Surrogate-model predictions

Compound & Method & Remark & Result \\
\hline
Au (001)/α-cristobalite-structured SiO2 (111) stack & surrogate r2SCAN+rVV10 & this method failed a lab check: a work of adhesion's change between two substrates & separation work 0.68 J/m^2 \\
Si (100) (Fd-3m) covered by Ti2GaC (0001) (P63/mmc) & surrogate r2SCAN+rVV10 & this method failed a lab check: work of separation & ideal work of separation (W_sep) 3.87 J/m^2 \\
ZrGe2 (001) (Cmcm) covered by Mg (10-10) (P63/mmc) & surrogate r2SCAN+rVV10 & - & ideal work of separation (W_sep) 1.6 J/m^2 \\
Hf (10-11) (P63/mmc) covered by MoO2 (10-1) (P21/c) & surrogate r2SCAN+rVV10 & - & ideal work of separation (W_sep) 4.08 J/m^2 \\
LiTa3O8 (010) (C2/c) covered by TbTe (100) (Fm-3m) & surrogate r2SCAN+rVV10 & this method failed a lab check: work of separation & ideal work of separation (W_sep) 1.04 J/m^2 \\
ThN (100) (Fm-3m) covered by MnPt (001) (P4/mmm) & surrogate r2SCAN+rVV10 & - & ideal work of separation (W_sep) 2.65 J/m^2 \\
NiAl(110) on YPO4(100) (zircon structure) & surrogate r2SCAN+rVV10 & this method failed a lab check: a work of adhesion's change between two substrates & separation work 0.71 J/m^2 \\
P63/mmc Er(0001) on Fm-3m HfN(100) & surrogate r2SCAN+rVV10 & - & ideal work of separation (W_sep) 2.48 J/m^2 \\
Zr2Se (100) (Pnnm) covered by ZrGe2 (010) (Cmcm) & surrogate r2SCAN+rVV10 & - & ideal work of separation (W_sep) 2.37 J/m^2 \\
Ta4AlC3 (0001) (P63/mmc) covered by Ta2GaC (0001) (P63/mmc) & surrogate r2SCAN+rVV10 & - & ideal work of separation (W_sep) 6.4 J/m^2 \\
Cr3C2 (001) (Pnma) covered by NdGa2 (10-11) (P6/mmm) & surrogate r2SCAN+rVV10 & - & ideal work of separation (W_sep) 3.43 J/m^2 \\
Cd2GeAs4 (001) (Pnma) covered by KBr (100) (Fm-3m) & surrogate r2SCAN+rVV10 & - & ideal work of separation (W_sep) 0.23 J/m^2 \\
MgTe2 (110) (Pa-3) covered by Zr5Si3 (10-10) (P63/mcm) & surrogate r2SCAN+rVV10 & this method failed a lab check: work of separation & ideal work of separation (W_sep) 2.36 J/m^2 \\
Cu (111) (Fm-3m) covered by Ni2In3 (10-10) (P-3m1) & surrogate r2SCAN+rVV10 & - & ideal work of separation (W_sep) 2.65 J/m^2 \\
Pm-3m PrMg(110) on Fm-3m PbS(100) & surrogate r2SCAN+rVV10 & this method failed a lab check: work of separation & ideal work of separation (W_sep) 1.54 J/m^2 \\
WC (10-10) (P-6m2) covered by ThP (100) (Fm-3m) & surrogate r2SCAN+rVV10 & - & ideal work of separation (W_sep) 2.59 J/m^2 \\
Pnma IrGe(101) on Pm-3m HfRu(100) & surrogate r2SCAN+rVV10 & - & ideal work of separation (W_sep) 4.67 J/m^2 \\
SrRuO3 (100) (Pnma) covered by Cr5B3 (101) (I4/mcm) & surrogate r2SCAN+rVV10 & - & ideal work of separation (W_sep) 3.57 J/m^2 \\
Ni (111)/SrHfO3 (001) stack & surrogate r2SCAN+rVV10 & this method failed a lab check: a work of adhesion's change between two substrates & separation work 1.55 J/m^2 \\
NiMnSb (110) (F-43m) covered by NbP (101) (I41md) & surrogate r2SCAN+rVV10 & - & ideal work of separation (W_sep) 2.79 J/m^2 \\
K2PdCl4 (001) (P4/mmm) covered by Mo5Si3 (100) (I4/mcm) & surrogate r2SCAN+rVV10 & this method failed a lab check: work of separation & ideal work of separation (W_sep) 1.57 J/m^2 \\
SrHfO3 (010) (Pnma) covered by SrMg2Sb2 (0001) (P-3m1) & surrogate r2SCAN+rVV10 & - & ideal work of separation (W_sep) 1.25 J/m^2 \\
R-3m Bi(0001) on Cmc21 SrBi2Ta2O9(100) & surrogate r2SCAN+rVV10 & this method failed a lab check: work of separation & ideal work of separation (W_sep) 0.42 J/m^2 \\
CuS (0001) (P63/mmc) covered by Ir (111) (Fm-3m) & surrogate r2SCAN+rVV10 & - & ideal work of separation (W_sep) 2.24 J/m^2 \\